Output of a DFT surrogate (not calculations):

Calculations on PbZr3S4F6 (Fm-3m, no. 225) (at T = 300 K) with ML-DFT-r2SCAN yield an isochoric heat capacity per unit volume of 2.3 MJ/(m³ K).